Please note that all values here are machine-learned estimates of the indicated method's results, not actual calculations or measurements. Some random noise has been added.

When an extra Cr atom between lattice sites next to Fe at a site normally held by Ge in germanium is treated with ML-predicted HSE06, the association energy (energy released on pairing, with all species neutral) is 2.28 eV.
For a system consisting of a substitutional Co atom and an extra Cu atom between lattice sites on neighbouring sites in Ge (Fd-3m), the ML-predicted HSE06 pairing energy (isolated neutral defects minus neutral pair, positive if bound) is 1.6 eV.
Note that the ML-predicted HSE06 attachment energy (one extra neutral interstitial joining a neutral cluster, positive if bound) for the PV cluster in Ge (Fd-3m) with the Co_i defect attached is about 3.4 eV.
Entry for SiGe (F-43m) containing an extra N atom between lattice sites and Ba on the Si sublattice as nearest neighbours: ML-predicted HSE06 neutral-pair binding energy (positive when the pair is more stable than its separate neutral parts) = 1.1 eV.
